Values estimated by a neural network.

## Fe₃Ir₂Pd₄₂Pt in R3
ML-DFT-r2SCAN results
rms Fermi velocity: 2.7 ×10⁵ m/s

## Sb₄SrAl₅Sn in P6̄m2
ML-DFT-r2SCAN results
elastic constant (C44): 22 GPa